Zn3Pd2Ti in P4/mmm, #123, (100)-oriented surface / ML-r2SCAN meta-GGA / E_surf: 1.7 J/m^2
crystalline Ta3TlC4 on amorphous Al2O3 with 2 O/nm² between them / ML-r2SCAN meta-GGA (remark: a learned potential made the glass; this method failed a lab check) / effective work function: 4.7 eV
Si5Cl6 in C2/m, #12, (20-1)-oriented surface / ML-r²SCAN+D4 / E_surf: 0.1 J/m^2
NH4SnBr3 (ammonium tin tribromide) in Pnma, #62 / ML-r²SCAN+rVV10 / hole effective mass: 0.9 m0
a-SiBTaOxNy (Si:B:Ta = 62:25:13, O:N = 42:58) / ML-r²SCAN+rVV10 (remark: a learned potential made the glass) / Young's modulus of elasticity: 143 GPa
Bi2ClH5 in P21/m, #11 / ML-r²SCAN+rVV10 / formation energy per atom: -0.1 eV/atom
LaPd in Cmcm, (001) surface / ML-r2SCAN meta-GGA / work function φ: 2.9 eV
Mg2Ba3O8 in R-3m, #166 / ML-HSE06 hybrid DFT / electronic part of the relative permittivity (ε_el): 3.2
PuNpRb2S4 in P2/m, #10 / ML-r²SCAN+rVV10 (remark: without LO-TO splitting) / highest-frequency Γ mode without LO–TO splitting: 276 cm⁻¹
Be2SiS4 in P-4n2, #118 / ML-r²SCAN+rVV10 / isotopically pure average lattice thermal conductivity at 300 K (r2SCAN, BTE): 35 W/m-K
TlYbCl2 in P213, (100) surface / ML-r2SCAN meta-GGA / valence band maximum below the vacuum level: 2.8 eV
WSe2 bilayer (space group No. 160) / ML-r²SCAN+rVV10 (remark: this method failed a lab check) / separation energy per unit area: 0.35 J/m^2